Estimated by a model fitted to DFT

A S_{O}-N_{i} pair in rutile SnO2 was studied in ML-estimated HSE06, where its binding energy (positive if they attract) (S_O(0) + N_i(+1) → S_O–N_i(+1)) equals 0.35 eV.
A Hf_{C}-Ni_{i} pair in 4H-SiC was studied in ML-HSE06, where its binding energy (positive if they attract) (Hf_C(+2) + Ni_i(+1) → Hf_C–Ni_i(+3)) equals 0.37 eV.
Within ML-estimated HSE06, a Ga_{Si}-N_{i} pair in zinc-blende SiGe (long-range-ordered alloy) is found to have a binding energy (positive if they attract) (Ga_Si(-1) + N_i(+1) → Ga_Si–N_i(0)) of 0.55 eV.
Within ML-estimated HSE06, an O_{Te}-Zn_{Te} pair in Te1 Zn1 is found to have a binding energy (positive if they attract) (between neutral defects) of 0.37 eV.
Within surrogate HSE06, a Be_{Hf}-La_{Hf} pair in Hf1 O4 Zr1 (Pc, no. 7) (long-range-ordered alloy) is found to have a binding energy (positive if they attract) (Fermi level at the host's own trapped hole's level) of 1.28 eV.
Within estimated HSE06, Zr on La's site next to a vacancy of O in rhombohedral LaAlO3 (R-3c) is found to have a binding energy (positive if they attract) (between neutral defects) of 0.19 eV.
Within estimated HSE06, B on C's site next to interstitial Na in C (Fd-3m) is found to have a binding energy (positive if they attract) (B_C(-1) + Na_i(+1) → B_C–Na_i(0)) of 1.25 eV.
Within estimated HSE06, Ag on Al's site next to Ti on Al's site in wurtzite AlN (P63mc) is found to have a binding energy (positive if they attract) (Ag_Al(-1) + Ti_Al(+1) → Ag_Al–Ti_Al(0)) of 0.78 eV.
Within surrogate HSE06, a P_{Si}-Sn_{Si} pair in β-Si3N4 (P6_3/m, no. 176) is found to have a binding energy (positive if they attract) (P_Si(-3) + Sn_Si(-2) → P_Si–Sn_Si(-5)) of -1.33 eV.
A Ba_{Ga}-La_{Ga} pair in CuAu-I ordered InGaAs2 (long-range-ordered alloy) was studied in ML-estimated HSE06, where its binding energy (positive if they attract) (between neutral defects) equals 0.03 eV.
Within ML-predicted HSE06, a Co_{i}-Hf_{i} pair in monoclinic HfO2 (P2_1/c, no. 14) is found to have a binding energy (positive if they attract) (Fermi level at mid-gap) of -0.54 eV.
Within estimated HSE06, a Be_{Sc}-C_{i} pair in cubic Sc2O3 is found to have a binding energy (positive if they attract) (Be_Sc(-1) + C_i(-2) → Be_Sc–C_i(-3)) of 0.33 eV.
An Ag_{Si}-Ga_{Si} pair in zircon-type HfSiO4 was studied in ML-HSE06, where its binding energy (positive if they attract) (Ag_Si(0) + Ga_Si(-1) → Ag_Si–Ga_Si(-1)) equals 0.25 eV.
A Li_{W}-Co_{i} pair in 2H-WSe2 was studied in estimated HSE06, where its binding energy (positive if they attract) (Li_W(-2) + Co_i(+1) → Li_W–Co_i(-1)) equals 1.45 eV.
Within estimated HSE06, a Ca_{B}-Ta_{B} pair in zinc-blende BN is found to have a binding energy (positive if they attract) (between neutral defects) of 4.39 eV.
A Cu_{i}-Na_{i} pair in α-quartz GeO2 (P3_121, no. 152) was studied in ML-HSE06, where its binding energy (positive if they attract) (Cu_i(+1) + Na_i(+1) → Cu_i–Na_i(+2)) equals -0.49 eV.